Surrogate-model predictions

Formula; Space group; System; Theory; Remark; Result
alpha-quartz SiO2; P3221; Sc_Si-Cu_i complex; ML-HSE06; -; binding energy (positive if they attract) (Fermi level at mid-gap) 1.56 eV
diamond cubic Si; Fd-3m; P on Si's site next to interstitial Cr; surrogate HSE06; -; neutral-state association energy 0.16 eV
baddeleyite (ZrO2); -; one Re atom in place of a host Zr atom and Be occupying one Zr site on neighbouring sites; ML-estimated HSE06; -; binding energy with the Fermi level at the conduction band's bottom -0.44 eV
4H-SiC; -; complex of N on the C site and Pt in place of one C atom; ML-predicted HSE06; -; pair binding energy (N_C(+1) + Pt_C(-2) → N_C–Pt_C(-1)) 1.18 eV
bulk 2H-WSe2; -; first-neighbour pair formed by an extra Na atom between lattice sites and Re substituting for W; ML-predicted HSE06; shallow levels aren't counted; thermodynamic +2/+1 level above the valence band 0.67 eV
monoclinic HfO2; -; complex of an interstitial Cu atom and an empty O lattice site at nearest-neighbour separation; surrogate HSE06; shallow levels aren't counted; +1/0 level relative to the VBM 4.88 eV
wurtzite AlN; -; Ba occupying one Al site paired with one Cd atom in place of a host Al atom at nearest-neighbour distance; ML-predicted HSE06; shallow levels aren't counted; +2/+1 level below the conduction band minimum 5.58 eV
zinc-blende GaP; -; 1NN complex of Cd on the Ga sublattice with the Ti-on-Ga substitution; estimated HSE06; -; binding energy (positive if they attract) (Cd_Ga(-1) + Ti_Ga(0) → Cd_Ga–Ti_Ga(-1)) 0.11 eV